Machine-learning estimates, not calculations

Task: estimate the ML-estimated r2SCAN+rVV10 result for cubic TiPtSn(110) on anosovite-type Ta3N5(001).
Answer: work of separation W_sep 2.16 J m-2

Task: estimate the ML-estimated r2SCAN+rVV10 result for hexagonal Pd2Ge(10-10) on cubic CaO(100) (remark: this method failed a lab check: work of separation).
Answer: work of separation W_sep 1.26 J m-2

Q: What does ML-estimated r2SCAN+rVV10 give for Fe(110) deposited on MoSi-ended Mo3Si(001) (remark: this method has passed no lab check, and failed one on pairs that react)?
A: The work of separation W_sep is 4.52 J m-2.

Task: estimate the ML-estimated r2SCAN+rVV10 result for rhombohedral Al4C3(0001) on monoclinic ZnV2O6(10-1).
Answer: work of separation W_sep 1.02 J m-2

Q: What does ML-estimated r2SCAN+rVV10 give for rutile-type IrO2(110) on orthorhombic FeAl3Si2(001)?
A: The work of separation W_sep is 4.09 J m-2.

Task: estimate the ML-estimated r2SCAN+rVV10 result for tetragonal Hf3Si2(100) on cubic V3Sb(100).
Answer: work of separation W_sep 3.82 J m-2

Task: estimate the ML-estimated r2SCAN+rVV10 result for tetragonal CuAlSe2(103) on orthorhombic PtF4(110).
Answer: work of separation W_sep 1.8 J m-2

Q: What does ML-estimated r2SCAN+rVV10 give for cubic FeCo(110) on cubic K2O(111) (remark: this method failed a lab check: work of separation)?
A: The work of separation W_sep is 0.71 J m-2.

Q: What does ML-estimated r2SCAN+rVV10 give for P21/c MoO2(10-1) on P-3m1 HfSe2(0001) (remark: this method failed a lab check: work of separation)?
A: The work of separation W_sep is 0.21 J m-2.

Q: What does ML-estimated r2SCAN+rVV10 give for Pm-3m FeNi3(100) on I4mm BaSrTi2O6(110) [perovskite (100)] (remark: this method failed a lab check: work of separation)?
A: The work of separation W_sep is 2.36 J m-2.

Task: estimate the ML-estimated r2SCAN+rVV10 result for cubic CoAl2O4(111) on cubic K2PdCl6(111).
Answer: work of separation W_sep 0.53 J m-2

Q: What does ML-estimated r2SCAN+rVV10 give for orthorhombic PtSi(100) on tetragonal TaO2(101)?
A: The work of separation W_sep is 2.14 J m-2.

Task: estimate the ML-estimated r2SCAN+rVV10 result for orthorhombic Pd3S(110) on rhombohedral perovskite LaCuO3(10-14).
Answer: work of separation W_sep 1.61 J m-2

Q: What does ML-estimated r2SCAN+rVV10 give for cubic LaB6(111) on rock-salt ThGe(100)?
A: The work of separation W_sep is 1.58 J m-2.

Q: What does ML-estimated r2SCAN+rVV10 give for fcc Cu(110) on L12-ordered CuAu3(100)?
A: The work of separation W_sep is 3.19 J m-2.

Q: What does ML-estimated r2SCAN+rVV10 give for cubic MgTe2(100) on rhombohedral B(01-12)?
A: The work of separation W_sep is 2.04 J m-2.

Q: What does ML-estimated r2SCAN+rVV10 give for cubic CsCl(100) on β-ThCl4(001)?
A: The work of separation W_sep is 0.5 J m-2.

Task: estimate the ML-estimated r2SCAN+rVV10 result for hexagonal BN(0001) on cubic antiperovskite Na3OCl(110).
Answer: work of separation W_sep 0.23 J m-2

Task: estimate the ML-estimated r2SCAN+rVV10 result for hexagonal CaAgAs(10-10) on cubic BeSe(111)A.
Answer: work of separation W_sep 1.16 J m-2

Task: estimate the ML-estimated r2SCAN+rVV10 result for cubic ScSb(100) on rhombohedral Pt3Te4(0001).
Answer: work of separation W_sep 0.46 J m-2

Q: What does ML-estimated r2SCAN+rVV10 give for cubic CoGa(111) on FeSi-type PdGa(100)?
A: The work of separation W_sep is 3.34 J m-2.

Q: What does ML-estimated r2SCAN+rVV10 give for cubic FeNi3(111) on orthorhombic OsP2(010) (remark: this method failed a lab check: work of separation)?
A: The work of separation W_sep is 3.79 J m-2.

Q: What does ML-estimated r2SCAN+rVV10 give for body-centered cubic Mo(111) on cubic GaAs(110) (remark: this method failed a lab check: work of separation)?
A: The work of separation W_sep is 2.85 J m-2.

Task: estimate the ML-estimated r2SCAN+rVV10 result for tetragonal MnGa(001) on rhombohedral Ca2AsI(10-14) (remark: this method failed a lab check: work of separation).
Answer: work of separation W_sep 1.2 J m-2

Task: estimate the ML-estimated r2SCAN+rVV10 result for P63/mmc Ru(10-10) on Fm-3m LuS(100).
Answer: work of separation W_sep 2.94 J m-2

Q: What does ML-estimated r2SCAN+rVV10 give for trigonal MgAl2C2(0001) on cubic BP(111)B?
A: The work of separation W_sep is 2.13 J m-2.

Task: estimate the ML-estimated r2SCAN+rVV10 result for Cmcm TiSi2(021) on Im-3m W(110).
Answer: work of separation W_sep 4.3 J m-2

Q: What does ML-estimated r2SCAN+rVV10 give for TiSi2(010) (Fddd) on L-Mg2NF(100) (remark: this method failed a lab check: work of separation)?
A: The work of separation W_sep is 1.21 J m-2.

Q: What does ML-estimated r2SCAN+rVV10 give for AgMg(110) deposited on MoO2(100) (remark: this method has passed no lab check, and failed one on pairs that react)?
A: The work of separation W_sep is 1.75 J m-2.

Q: What does ML-estimated r2SCAN+rVV10 give for I4/mcm Ta5Si3(110) on Pnma GeSe(100) (remark: this method failed a lab check: work of separation)?
A: The work of separation W_sep is 2.54 J m-2.

Task: estimate the ML-estimated r2SCAN+rVV10 result for α-Al(111) on rhombohedral CaCO3(10-14) (remark: this method failed a lab check: work of separation).
Answer: work of separation W_sep 0.52 J m-2

Task: estimate the ML-estimated r2SCAN+rVV10 result for Fm-3m TaC(100) on Im-3m Nb(100).
Answer: work of separation W_sep 5.14 J m-2